Neural-network predictions for real and hypothetical materials (not simulated directly):

V2Co2SiNi6Pt6 (Cmcm); ML-DFT-r2SCAN; bulk modulus 234 GPa
BaAg2Se2 (P-3m1); ML-DD-RSH-CAM with spin-orbit coupling; predicted band gap 1.90 eV